Approximate values: calculated results with some random noise added.

The short answer is that the approximate r2SCAN+rVV10 with HSE06 band edges conduction band offset of YN with respect to CaHI for tetragonal CaHI(001) covered by cubic YN(100) is -0.30 eV.
Next is the sulfur dopant replacing silicon at site 1 of atomic plane 1 (coordinated by 4 Si) at the interface between silicon and amorphous Ti0.33Si0.67, sample 2, where approximate HSE06+SOC puts the electron injection barrier shift at about -0.5 eV.
Approximate HSE06 puts the complex binding energy for neutral pair from neutral constituents (energy released on pairing) for the (Sr_La + Sr_La) complex in hexagonal La2O3 (remark: the host may rearrange around Sr_La–Sr_La(0)) at about 1.26 eV.
Turning to Pt migration by the interstitial mechanism in HfZrO4 (Pc, ordered ferroelectric, charge +2), the approximate r2SCAN migration barrier along [1 0 0] amounts to 2.22 eV.
The approximate HSE06 complex binding energy for neutral pair from neutral constituents (energy released on pairing) for F on O's site next to a vacancy of Si in HfSiO4 (I41/amd) (remark: the host may rearrange around F_O–v_Si(0); F_O–v_Si can rearrange into a lower defect; v_Si(0) can rearrange into a lower defect; v_Si can rearrange into a lower defect) is about 6.6 eV.
What does approximate r2SCAN give for the E_rel (lowest found at r = 3.74 Å, q = -1, zero at the nearest pair) of the (B_Ga + C_N) complex in GaN? -0.1 eV.
The approximate HSE06 data give the metastable (0/−) level relative to the valence band maximum for the F_O defect in alpha-quartz SiO2 as about 4.76 eV.
Entry for C on O's site next to Zn on Ga's site in beta-Ga2O3 (C2/m): approximate HSE06 metastable (4+/3+) level relative to the valence band maximum = 1.63 eV.
Method: approximate HSE06 (VASP, unrelaxed, spin orbit: False); property: segregation energy ΔE_seg vs. bulk; structure: Sb for Si in plane 2 (site 4, with 1 Co and 4 Si as neighbours) at a contact of amorphous Co0.50Si0.50 on Si, sample 2; value: -1.22 eV.
If approximate HSE06+SOC is used for a GaAs/InAlP (In content 43.75%) heterostructure on a (110) GaAs substrate, the resulting conduction band offset of In0.4375Al0.5625P with respect to GaAs is about 0.1 eV.
[approximate HSE06] The complex binding energy for Fermi energy at mid-gap (energy released on pairing) for the (In_Hf + Zr_Hf) complex in monoclinic HfO2 is about -0.4 eV.
